Learned estimates of DFT results for known or invented materials (not simulated directly)

Calculations on Co10 Cr5 F16 Nb10 O24 [C2/c] with ML-r2SCAN+U yield a longitudinal wave speed c<sub>L</sub> of 6.1 km s⁻¹.
With ML-r2SCAN+rVV10, we obtain for In1 La1 Te3 [C2/m] a longitudinal wave speed c<sub>L</sub> of 3.1 km s⁻¹.
Calculations on Zr5TiAu4 [P4/mmm] with ML-r²SCAN yield a longitudinal wave speed c<sub>L</sub> of 4.0 km s⁻¹.
Calculations on Ru1 W4 Zn5 [Pmmm] with ML-r²SCAN yield a longitudinal wave speed c<sub>L</sub> of 4.9 km s⁻¹.
Calculations on Ca2Sn2SbP3 [C2] with ML-r2SCAN+rVV10 yield a longitudinal wave speed c<sub>L</sub> of 4.3 km s⁻¹.
With ML-r2SCAN+rVV10, we obtain for As4 Br2 O5 [P2<sub>1</sub>/c] a longitudinal wave speed c<sub>L</sub> of 2.9 km s⁻¹.
Calculations on K4 Ni1 Ru3 [I4/mmm] with ML-r²SCAN yield a longitudinal wave speed c<sub>L</sub> of 3.1 km s⁻¹.
Calculations on Cr2 Cu1 Mn2 O8 [P-1] with ML-r2SCAN+U yield a longitudinal wave speed c<sub>L</sub> of 7.3 km s⁻¹.
With ML-r2SCAN+U+rVV10, we obtain for Te15 V5 W1 [P2<sub>1</sub>/m] a longitudinal wave speed c<sub>L</sub> of 2.9 km s⁻¹.
Calculations on Ag2 Hg1 Se3 Si1 Te1 [Cm] with ML-r2SCAN+rVV10 yield a longitudinal wave speed c<sub>L</sub> of 3.1 km s⁻¹.
Calculations on TiRh5P [P4/mmm] with ML-r²SCAN yield a longitudinal wave speed c<sub>L</sub> of 6.3 km s⁻¹.
With ML-r²SCAN, we obtain for Ge1 Pd2 Ti3 [R-3m] a longitudinal wave speed c<sub>L</sub> of 5.4 km s⁻¹.
With ML-r²SCAN, we obtain for Ag4Zn2Ga3 [C2/m] a longitudinal wave speed c<sub>L</sub> of 3.7 km s⁻¹.
With ML-r²SCAN, we obtain for HfTi7Al2As3 [P4/mmm] a longitudinal wave speed c<sub>L</sub> of 6.0 km s⁻¹.
With ML-r2SCAN+rVV10, we obtain for RhHfSe4 [C2/m] a longitudinal wave speed c<sub>L</sub> of 2.9 km s⁻¹.
Calculations on La2 Se3 Y1 [P-3m1] with ML-r2SCAN+rVV10 yield a longitudinal wave speed c<sub>L</sub> of 4.5 km s⁻¹.
With ML-r²SCAN, we obtain for Co1 Ga1 Nb4 [Pm] a longitudinal wave speed c<sub>L</sub> of 5.8 km s⁻¹.
With ML-r²SCAN, we obtain for Pd1 Th5 W4 [P4/mmm] a longitudinal wave speed c<sub>L</sub> of 3.5 km s⁻¹.
Calculations on Ti2Ga4Sb2Pd9S4 [Pmmm] with ML-r²SCAN yield a longitudinal wave speed c<sub>L</sub> of 4.4 km s⁻¹.
Calculations on Mg1 O1 Re6 S24 Ta5 [I4/mmm] with ML-r²SCAN yield a longitudinal wave speed c<sub>L</sub> of 3.6 km s⁻¹.
Calculations on LaCoPdGe2 [I-4m2] with ML-r²SCAN yield a longitudinal wave speed c<sub>L</sub> of 4.8 km s⁻¹.
With ML-r²SCAN, we obtain for Nb3 Ni2 O8 S4 [Pbcn] a longitudinal wave speed c<sub>L</sub> of 5.7 km s⁻¹.
With ML-r2SCAN+rVV10, we obtain for HgCdAsCl [Pc] a longitudinal wave speed c<sub>L</sub> of 2.6 km s⁻¹.
With ML-r²SCAN, we obtain for LaOs2Pt2B [P4/mmm] a longitudinal wave speed c<sub>L</sub> of 4.7 km s⁻¹.